# Predictions of a model fitted to DFT for possibly hypothetical materials

Within ML-DFT (r2SCAN), Ti₄RhSr (Pmma) is found to have a minimum principal-axis bare plasma energy ħω_p,min of 1.51 eV.
Within ML-DFT (r2SCAN), LaY₃S₆ (Cmc2₁) (temp. 300 K) is found to have a phonon thermal conductivity of 2.93 W m-1 K-1.
Within ML-r2SCAN+rVV10, a neutral Se vacancy in Bi8Se9 (R-3m) (Se-rich) is found to have a formation energy before relaxation of 2.13 eV.
Within ML-r2SCAN+rVV10, CrVO₄H₂ (P2₁/c) is found to have a maximum atomic magnetic moment μ_max of 2.22 μB.